Estimates for ideal, clean interfaces

Compound, Theory, Ideal work of separation [J m-2]
Fm-3m ScS(100) on C2/m TaSb2(10-1), ML-predicted r²SCAN+rVV10, 1.1
tetragonal Ti4O5 (001) on a tetragonal WSi2 (001) substrate, ML-predicted r²SCAN+rVV10, 2.65